Surrogate-model predictions

* cubic YB₁₂(110) grown on orthorhombic Sb₂S₃(101): ML-r²SCAN+rVV10 (remark: this method failed a lab check: work of separation) ideal work of separation 1.83 J m⁻²
* WC-type MoP(10-10) grown on hexagonal ZrNi₃(10-10): ML-r²SCAN+rVV10 ideal work of separation 4.07 J m⁻²
* cubic MgPd(110) grown on tetragonal Zr₃Si(100): ML-r²SCAN+rVV10 ideal work of separation 2.64 J m⁻²
* P41212 SiO2(001) on I41/a HfGeO4(001): ML-r²SCAN+rVV10 ideal work of separation 2.77 J m⁻²
* hexagonal PtSn(10-10) grown on stannite Ag₂ZnSnS₄(103): ML-r²SCAN+rVV10 (remark: this method failed a lab check: work of separation) ideal work of separation 1.02 J m⁻²
* cubic PdCu₃(111) grown on hexagonal NiAs(10-10): ML-r²SCAN+rVV10 ideal work of separation 2.24 J m⁻²
* cubic YIr₂(111) grown on tetragonal V₅Si₃(110): ML-r²SCAN+rVV10 ideal work of separation 3.89 J m⁻²
* Cmc21 Ca3Ti2O7(100) on Cmcm BaZnOS(010): ML-r²SCAN+rVV10 ideal work of separation 0.4 J m⁻²
* P6/mmm HfB2(10-11) on Pm-3m TbMg(110): ML-r²SCAN+rVV10 ideal work of separation 2.69 J m⁻²
* tetragonal Zr₃Ge(100) grown on cubic SrTl(100): ML-r²SCAN+rVV10 ideal work of separation 2.48 J m⁻²
* P6/mmm ZrB2(11-20) on P63/mmc TaS2(0001): ML-r²SCAN+rVV10 ideal work of separation 1.49 J m⁻²
* α-V₃S(110) grown on orthorhombic SrCaGe(100): ML-r²SCAN+rVV10 (remark: this method failed a lab check: work of separation) ideal work of separation 1.18 J m⁻²
* F-43m ZnS(110) on R-3m Cs2O(10-14): ML-r²SCAN+rVV10 ideal work of separation 0.38 J m⁻²
* hexagonal Tm(0001) grown on tetragonal Mo₃B₂(100): ML-r²SCAN+rVV10 ideal work of separation 4.06 J m⁻²
* β-WP₂(111) grown on hexagonal BN(0001): ML-r²SCAN+rVV10 (remark: this method failed a lab check: work of separation) ideal work of separation 0.32 J m⁻²
* Zr(0001) on top of LaPO₄(001): ML-r²SCAN+rVV10 (remark: this method failed a lab check: a work of adhesion's change between two substrates) ideal work of separation 1.5 J m⁻²
* Mg(0001) on Mo2N(101) (anti-anatase structure): ML-r²SCAN+rVV10 (remark: this method has passed no lab check, and failed one on pairs that react) ideal work of separation 2.52 J m⁻²
* bcc Ta(110) grown on orthorhombic Ge₂ON₂(110): ML-r²SCAN+rVV10 (remark: this method failed a lab check: work of separation) ideal work of separation 2.87 J m⁻²
* zinc-blende ZnTe(100) grown on stannite Cu₂CdSnTe₄(001): ML-r²SCAN+rVV10 ideal work of separation 0.75 J m⁻²
* orthorhombic PdSi(111) grown on cubic ThN(111): ML-r²SCAN+rVV10 ideal work of separation 3.33 J m⁻²
* Pm-3m YAg(100) on P6/mmm TaB2(10-11): ML-r²SCAN+rVV10 ideal work of separation 3.11 J m⁻²
* P21/c MoO2(010) on Fm-3m Tl2PtCl6(100): ML-r²SCAN+rVV10 (remark: this method failed a lab check: work of separation) ideal work of separation 0.26 J m⁻²
* P63/mmc Ti3AlC2(0001) on R-3 BiI3(01-12): ML-r²SCAN+rVV10 (remark: this method failed a lab check: work of separation) ideal work of separation 2.46 J m⁻²
* hexagonal AuSn(10-11) grown on TiSi₂(001) (Fddd): ML-r²SCAN+rVV10 ideal work of separation 2.14 J m⁻²
* orthorhombic Pd₃Te₂(110) grown on bcc W(110): ML-r²SCAN+rVV10 ideal work of separation 3.83 J m⁻²
* tetragonal AgInSe₂(110) grown on trigonal SrMg₂N₂(10-11): ML-r²SCAN+rVV10 ideal work of separation 0.72 J m⁻²
* fcc Au(100) grown on rhombohedral Ba₂BiSbO₆(10-14): ML-r²SCAN+rVV10 (remark: this method failed a lab check: work of separation) ideal work of separation 0.85 J m⁻²
* cubic RbAu(100) grown on cubic MgSe(100): ML-r²SCAN+rVV10 ideal work of separation 0.51 J m⁻²
* Fm-3m Al(110) on I4/mmm SrGa4(112): ML-r²SCAN+rVV10 ideal work of separation 1.33 J m⁻²
* orthorhombic CaTi₂O₄(001) grown on marcasite-type CuSe₂(010): ML-r²SCAN+rVV10 ideal work of separation 1.52 J m⁻²
* MAX-phase Ti₂GaN(0001) grown on trigonal ZrS₂(0001): ML-r²SCAN+rVV10 (remark: this method failed a lab check: work of separation) ideal work of separation 2.68 J m⁻²
* cubic LaAlO₃(110) grown on cubic ZnS(110): ML-r²SCAN+rVV10 ideal work of separation 1.37 J m⁻²